Values estimated by a neural network for materials that may not exist (not simulated directly).

We ran ML-r²SCAN on a GdFe6Al6(001) slab (Immm, orthorhombic) and found that its ΔE_H* (r2SCAN) is -0.77 eV.

We ran ML-r2SCAN+D3 on amorphous Si–Sb–S (13 at.% Si, 12 at.% Sb and 75 at.% S) (remark: a learned potential made the glass) and found that its ΔE_form is -0.27 eV/atom.